GaCdY3S7 (P63) was studied in ML-r²SCAN, where its shear modulus equals 32.4 GPa.
Ga3Ni5Ba (P4/mbm) was studied in ML-r²SCAN, where its estimated bandgap equals 0.00 eV.
Ir2P/4H-SiC(000-1) was studied in ML-r2SCAN with HSE06 band edges (remark: this method failed a lab check), where its electron injection barrier equals 1.12 eV.
A (100)-oriented surface of Zn2Ta2Li2P2O13 (P21) (from the bulk band edges) was studied in ML-HSE06, where its ionization potential equals 8.22 eV.
a film of BeO on GaAs was studied in ML-r2SCAN with hybrid band edges (remark: a learned potential made the glass; this method failed a lab check), where its electron barrier height equals 3.48 eV.
Within ML-r2SCAN+U, a (0001)-oriented surface of nickel titanate (R-3) is found to have a specific surface energy of 1.12 J/m².
Within ML-r2SCAN+rVV10, W(110) on a GaN(11−20) (wurtzite structure) substrate (remark: this method failed a lab check) is found to have a separation work of 2.91 J/m².
Within ML-r2SCAN with HSE06's shift, amorphous Zr–Te–Se (47 at.% Zr, 37 at.% Te and 16 at.% Se) (remark: a learned potential made the glass; this method failed a lab check) is found to have an estimated optical gap E_opt from Tauc extrapolation of 1.95 eV.